1. Mg3Cd3B2Te3S6 (P-1): ML-r2SCAN meta-GGA cohesive energy of the solid 3.5 eV per atom
2. Ca2Rh2Ga3 (C2/m): ML-r2SCAN meta-GGA cohesive energy of the solid 4.1 eV per atom
3. Sc6(BO3)5F3 (P6_3/m): ML-r2SCAN meta-GGA cohesive energy of the solid 6.8 eV per atom
4. Mn5Fe2S8 (I4/mmm): ML-r2SCAN meta-GGA cohesive energy of the solid 4.1 eV per atom
5. C9H6CoN6O2 (C2/m): ML-r2SCAN+rVV10 cohesive energy of the solid 5.2 eV per atom
6. Pd8SnAs2 (P-1): ML-r2SCAN meta-GGA cohesive energy of the solid 4.2 eV per atom
7. lithium triniobate (P2_1/c): ML-r2SCAN meta-GGA cohesive energy of the solid 6.5 eV per atom
8. Dy2Co3Ga9 (Cmcm): ML-r2SCAN meta-GGA cohesive energy of the solid 3.9 eV per atom
9. Ti15MnS32 (Cm): ML-r2SCAN meta-GGA cohesive energy of the solid 5.0 eV per atom
10. SnRb6C2OSF2 (P-1): ML-r2SCAN+rVV10 cohesive energy of the solid 3.8 eV per atom
11. RbTiPtAuSb2 (R3m): ML-r2SCAN meta-GGA cohesive energy of the solid 3.9 eV per atom
12. Ac4DyY26N35 (P4/nmm): ML-r2SCAN meta-GGA cohesive energy of the solid 6.2 eV per atom
13. Sc7C6 (C2/m): ML-r2SCAN meta-GGA cohesive energy of the solid 6.2 eV per atom
14. Ca3Ti4Ta4O21 (C2/c): ML-r2SCAN meta-GGA cohesive energy of the solid 7.0 eV per atom
15. Zr2Ir5Ce3 (Cmc2_1): ML-r2SCAN meta-GGA cohesive energy of the solid 6.8 eV per atom
16. BaLa2Mg2C3 (P-1): ML-r2SCAN meta-GGA cohesive energy of the solid 4.6 eV per atom